Machine-learning estimates, not calculations

| Formula | System | Theory | Result |
|---|---|---|---|
| m-HfO2 | Re_Hf-Sc_Hf pair | estimated HSE06 | pair binding energy at total charge +1 0.53 eV |
| theta-Al2O3 | 1NN complex of Ba occupying one Al site with C at a site normally held by O | ML-HSE06 | fixed-charge binding energy (q = -2) -0.64 eV |
| BeO | +3 state of Sb in interstitial configuration, wurtzite | surrogate r2SCAN | rate-limiting migration barrier 2.62 eV |
| 4H-SiC | complex of substitutional Sc on the Si sublattice and an extra, interstitial H atom | ML-estimated HSE06 | binding energy for Sc_Si(-1) + H_i(-1) → Sc_Si–H_i(-2) -0.02 eV |